Predictions of a model fitted to DFT for real and hypothetical materials (not simulated directly)

[ML-r²SCAN+U] Ca2Ge(HTaO4)2(TaO4)·H2O in C2/c: valence-band hole effective mass = 9.4 mₑ
[ML-r²SCAN+rVV10] CuGaMnS3 in I-42d: valence-band hole effective mass = 1.98 mₑ
[ML-r²SCAN+U+rVV10] Cl6GeK2Mn in P-1: valence-band hole effective mass = 1.24 mₑ
[ML-r²SCAN+rVV10] K2Rb3Sn3Ge2Sb5 in R3m: valence-band hole effective mass = 0.39 mₑ
[ML-r²SCAN+rVV10] Br2Zn in C2/m: valence-band hole effective mass = 1.50 mₑ
[ML-DFT-r2SCAN] NbO6Ra2Y in Fm-3m: valence-band hole effective mass = 2.42 mₑ
[ML-r²SCAN+rVV10] InPrSe5Sr2 in Cmc2_1: valence-band hole effective mass = 1.07 mₑ
[ML-r²SCAN+rVV10] La2O4Sn in P2_1: valence-band hole effective mass = 1.72 mₑ
[ML-DFT-r2SCAN] CaO6Pb2U in P6_5: valence-band hole effective mass = 1.90 mₑ
[ML-r²SCAN+U+rVV10] ScCrI6 in P-31c: valence-band hole effective mass = 1.65 mₑ
[ML-r²SCAN+U] Ni2Sc2O5 in Cmcm: valence-band hole effective mass = 2.58 mₑ
[ML-DFT-r2SCAN] RbAgUS3 in Cmcm: valence-band hole effective mass = 5.7 mₑ
[ML-r²SCAN+rVV10] Rb3Y3NpS8 in R-3m: valence-band hole effective mass = 8.8 mₑ
[ML-HSE06 with spin-orbit coupling where it matters, averaged at 300 K, over all directions] BC3PSi3 in R3m: ⟨mh*⟩ (HSE06) = 0.60 mₑ
[ML-r²SCAN+rVV10] C16H8Br2F4N2 in P-1: valence-band hole effective mass = 6.2 mₑ
[ML-DFT-r2SCAN] LaC6N9 in Cmcm: valence-band hole effective mass = 7.4 mₑ
[ML-r²SCAN+U] HfO6PtTi in Imm2: valence-band hole effective mass = 2.48 mₑ
[ML-r²SCAN+rVV10, without spin-orbit coupling, averaged at 300 K, over all directions] HI2Na3 in Amm2: direction-averaged hole mass = 2.53 mₑ
[ML-r²SCAN+U] NiO6Sr2W in C2/m: valence-band hole effective mass = 2.65 mₑ
[ML-r²SCAN+rVV10] N16H20InO10 in P-1: valence-band hole effective mass = 15.7 mₑ
[ML-r²SCAN+rVV10, without spin-orbit coupling, averaged at 300 K, over all directions] Ga4GeS8 in F-43m: direction-averaged hole mass = 1.13 mₑ
[ML-r²SCAN+rVV10] I4KRbZn in P2_1/m: valence-band hole effective mass = 1.02 mₑ
[ML-HSE06 with spin-orbit coupling where it matters, averaged at 300 K] Cl8Rb4STe in Pn-3, carriers: both: ⟨mh*⟩ (HSE06) = 4.8 mₑ
[ML-r²SCAN+U] Ag2MgV2S4F6·2H2O in P2_1/c: valence-band hole effective mass = 3.9 mₑ
[ML-r²SCAN+rVV10] Ge2I2ORb4S7Sb2 in P1: valence-band hole effective mass = 3.7 mₑ
[ML-r²SCAN+rVV10] HfS4Sn in C2/m: valence-band hole effective mass = 0.85 mₑ
[ML-r²SCAN+U] F4MnV in Cmmm: valence-band hole effective mass = 12.0 mₑ
[ML-r²SCAN+rVV10] BrClK6O15Re2Sb4 in Cmmm: valence-band hole effective mass = 3.3 mₑ
[ML-DFT-r2SCAN] Bi7Cl18Rh3 in Pmn2_1: valence-band hole effective mass = 6.9 mₑ
[ML-r²SCAN+rVV10] Ir2S6SbSc in P1: valence-band hole effective mass = 0.98 mₑ
[ML-r²SCAN+rVV10] O8S2Ti in C2/m: valence-band hole effective mass = 7.4 mₑ
[ML-HSE06 with spin-orbit coupling where it matters, averaged at 300 K, over all directions] AsBrHg2 in I-42d: ⟨mh*⟩ (HSE06) = 0.72 mₑ